a-GaO1.29N0.14 in contact with Ge was studied in ML-r²SCAN with hybrid band edges, after melting in r²SCAN (remark: this method failed a lab check), where its ΔEc (Ga1O1.29N0.14 relative to Ge) equals 0.26 eV.
Ge2RuY3 in Pnma was studied in ML-DFT-r2SCAN, where its predicted energy gap equals 0.00 eV.
Within ML-r²SCAN+U, the (310) F5Fe3O surface in Cmmm is found to have a surface energy σ of 0.63 J/m^2.
a-Si–La–P–O (22.5 at.% Si, 10.1 at.% La, 2.1 at.% P and 65.3 at.% O) was studied in ML-r²SCAN+rVV10 (remark: a learned potential made the glass), where its material density equals 3.65 g/cc.
Within ML-r²SCAN+rVV10, a-BN (atomic ratio B:N = 59:41, 2.775 g/cm3) (remark: a learned potential made the glass) is found to have a modulus of elasticity of 403 GPa.
AuO4Sb in P2/m was studied in ML-r²SCAN+rVV10, where its effective mass of electrons equals 0.83 m_0.
CdS (0001) with an YGa2 overlayer was studied in ML-DFT-r2SCAN, where its interface energy E_int equals -0.98 J/m^2.
Within ML-DFT-r2SCAN, Al3BeHf3Ni2 in P-62m is found to have a bulk modulus B of 147 GPa.
YScAl3Ge in F-43m was studied in ML-DFT-r2SCAN, where its bulk modulus B equals 85 GPa.
The (110) surface of RuAsGe in Pmn21 was studied in ML-DFT-r2SCAN, where its work function Φ equals 4.75 eV.
Within ML-r²SCAN+U, F7GaLi2Ni in Imma (remark: without LO-TO splitting) is found to have a maximum zone-center phonon frequency (no LO-TO splitting) of 615 cm-1.
Within ML-DFT-r2SCAN, O5Sc2Sn in Cmc21 is found to have a valence-band hole effective mass of 2.75 m_0.